These calculated values have been blurred a little, so none is exact

c-elemental silicon, Sb_Si-Bi_Si; approximate DFT-HSE06; (+2/+1) CTL above the VBM 0.78 eV
cubic yttrium sesquioxide (Ia-3), V_Y-N_O; approximate DFT-HSE06; (0/−3) CTL above the VBM 3.12 eV
c-boron nitride, V_N-C_N; approximate DFT-HSE06 (remark: C_N–v_N can rearrange into a lower defect); (0/−1) CTL above the VBM 4.83 eV
monoclinic ZrO2 (P21/c), N on O's site next to N on O's site; approximate DFT-HSE06; pair binding energy (N_O• + N_O• → (N_O–N_O)••, positive = bound) 3.14 eV
zinc-blende gallium monophosphide, V_P-S_P; approximate DFT-HSE06 (remark: S_P–v_P(-2) can rearrange into a lower defect; S_P–v_P can rearrange into a lower defect; v_P(-3) can rearrange into a lower defect; v_P can rearrange into a lower defect; a lower state of v_P(-3) may be missing); pair binding energy (S_P• + V_P′′′ → (S_P–V_P)′′, positive = bound) 1.33 eV
2H-tungsten(IV) sulfide (P6₃/mmc), V_W-O_S; approximate DFT-HSE06; pair binding energy (O_S× + V_W′ → (O_S–V_W)′, positive = bound) 0.37 eV
beta-gallium sesquioxide (C2/m), V_O-C_O; approximate DFT-HSE06; (0/−2) CTL above the VBM 3.42 eV
sinoite (disilicon dinitride oxide), O_N-N_O; approximate DFT-HSE06; pair binding energy (N_O′ + O_N• → (N_O–O_N)×, positive = bound) 0.63 eV
ZB indium monophosphide, P_In-O_P; approximate DFT-HSE06; pair binding energy (O_P• + P_In× → (O_P–P_In)•, positive = bound) 2.25 eV
wurtzite aluminium nitride (P6₃mc), Zr_Al-Zr_Al; approximate DFT-HSE06; pair binding energy (Zr_Al′ + Zr_Al× → (Zr_Al–Zr_Al)′, positive = bound) 1.61 eV
strontium titanium trioxide (I4/mcm), Cu diffusing interstitially, tetragonal, doubly positive, unpaired electrons: 1; approximate DFT-HSE06; migration barrier in all three dimensions 2.2 eV
HfZrO4 (Pc), Al on Zr's site next to F on O's site, an ordered alloy; approximate DFT-HSE06; pair binding energy (Al_Zr′ + F_O• → (Al_Zr–F_O)×, positive = bound) 0.66 eV
quartz (silicon(IV) oxide) (P3₂21), F_O-Al_Si; approximate DFT-HSE06; (0/−2) CTL above the VBM 6.35 eV
α-aluminum(III) oxide, Ti_Al-Si_Al; approximate DFT-HSE06; (+1/0) CTL below the CBM 1.87 eV
MgO (Fm-3m), N on O's site next to Ti on Mg's site; approximate DFT-HSE06; pair binding energy (N_O× + Ti_Mg•• → (N_O–Ti_Mg)••, positive = bound) -0.37 eV
zinc-blende gallium monoarsenide, Cu_Ga-C_As; approximate DFT-HSE06; pair binding energy (C_As′ + Cu_Ga′ → (C_As–Cu_Ga)′′, positive = bound) -0.87 eV
hexagonal lanthanum sesquioxide, V_O-Zr_La; approximate DFT-HSE06; pair binding energy (Zr_La• + V_O•• → (Zr_La–V_O)•••, positive = bound) 0.7 eV
zinc monosulfide (F-43m), La diffusing interstitially, zinc-blende, triply positive; approximate DFT-r2SCAN; migration barrier in all three dimensions 1.04 eV
aluminium arsenide (F-43m), Mg–vacancy pair moving on the Al sublattice, zinc-blende, net charge -4; approximate DFT-r2SCAN (remark: The guest and the vacancy have formal charges of one sign, so they may repel, and be kept together only by the definition; In r2SCAN a form with the empty site further from the guest, or the host further rearranged, lies up to 0.3 eV below the lowest compact form; The r2SCAN search in 216 sites also met a path whose top is at only about 1.5 eV); migration barrier in all three dimensions 1.86 eV
monoclinic HfO2 (P21/c), W on Hf's site next to interstitial H; approximate DFT-HSE06; pair binding energy (W_Hf• + Hᵢ′ → (W_Hf–Hᵢ)×, positive = bound) 1.54 eV
cassiterite (tin(IV) oxide), Zn_Sn-Ga_Sn; approximate DFT-HSE06 (remark: the host may rearrange around Ga_Sn–Zn_Sn(0)); pair binding energy (Ga_Sn× + Zn_Sn× → (Ga_Sn–Zn_Sn)×, positive = bound) 1.73 eV
anatase titanium(IV) oxide (I4₁/amd), N_O; approximate DFT-HSE06 (remark: the host may rearrange around N_O(+7); N_O(+7) may not be converged); (+7/+5) CTL above the VBM 2.17 eV
4H-SiC (P63mc), B on Si's site next to Sc on Si's site; approximate DFT-HSE06; pair binding energy (B_Si× + Sc_Si× → (B_Si–Sc_Si)×, positive = bound) 1.31 eV
zinc monoxide (P6₃mc), K diffusing interstitially, wurtzite, singly positive; approximate DFT-HSE06; migration barrier in the (0 0 1) plane 0.6 eV